# ML estimates for real and hypothetical materials

According to ML-hybrid DFT (HSE06), Y9Sc8Sb2As14 in P4/mmm has an estimated VBM–CBM gap of 0.00 eV.

At the ML-hybrid DFT (HSE06) level, Hf2V3Rh in F222 shows an estimated VBM–CBM gap of 0.00 eV.

At the ML-hybrid DFT (HSE06) level, AlTa2Mo3O12 in P-1 shows an estimated VBM–CBM gap of 1.13 eV.

At the ML-GW (G₀W₀@r²SCAN) level, PbNd2Ir2H12Te in P-1 (remark: 4f levels left out) shows an estimated VBM–CBM gap of 2.69 eV.

According to ML-hybrid DFT (HSE06), Sr3SnS4 in I4/mmm has an estimated VBM–CBM gap of 1.45 eV.

At the ML-hybrid DFT (HSE06) level, NaAgSnBr3Cl3 in C2/m shows an estimated VBM–CBM gap of 2.20 eV.

At the ML-hybrid DFT (HSE06) level, MgBeO2 in Pmmn shows an estimated VBM–CBM gap of 7.07 eV.

At the ML-hybrid DFT (HSE06) level, CaTl4Cu6HgF24 in C2/m shows an estimated VBM–CBM gap of 0.22 eV.

According to ML-hybrid DFT (HSE06), Li2ScTiO4 in Imm2 has an estimated VBM–CBM gap of 1.84 eV.

According to ML-hybrid DFT (HSE06), Ba5SrAl4O12 in Cmmm has an estimated VBM–CBM gap of 4.74 eV.

According to ML-hybrid DFT (HSE06), Ca2CdFeSeS3 in P6_3 has an estimated VBM–CBM gap of 2.55 eV.

According to ML-hybrid DFT (HSE06), Cs4HgPdAu2O2 in Pbcn has an estimated VBM–CBM gap of 1.71 eV.

According to ML-hybrid DFT (HSE06), RaAs2Se4 in Cc has an estimated VBM–CBM gap of 1.98 eV.

At the ML-hybrid DFT (HSE06) level, Ca8Sm15BiO32 in R-3m (remark: 4f levels left out) shows an estimated VBM–CBM gap of 3.97 eV.

At the ML-HSEsol level, BaGa4C2N2 in P4_2/m shows an estimated VBM–CBM gap of 1.38 eV.

According to ML-hybrid DFT (HSE06), Li8TiS6 in P6_3cm has an estimated VBM–CBM gap of 3.28 eV.